Surrogate-model predictions

According to estimated DFT-HSE06, a pair made of carbon-site arsenic and vanadium in an interstitial position in 4H-carborundum [P63mc, #186] (remark: shallow levels aren't counted) has a (4+/3+) defect level below the bottom of the conduction band of 2.96 eV.
At the ML-estimated HSE06 level, Li at a Hf site paired with a vacancy on the Hf site in polar orthorhombic HfO2 (remark: shallow levels aren't counted) shows a CBM-referenced depth of ε(0/-1) of 4.96 eV.
According to ML-predicted HSE06, Be on In's site next to Mn on In's site in bixbyite In2O3 [Ia-3] (remark: shallow levels aren't counted) has a charge transition level (0/-1) below the conduction band minimum of 0.65 eV.
At the ML-estimated HSE06 level, F substituting for O paired with Fe replacing a Zr atom in monoclinic ZrO2 (remark: shallow levels aren't counted) shows a 0/-1 level below the conduction band minimum of 2.17 eV.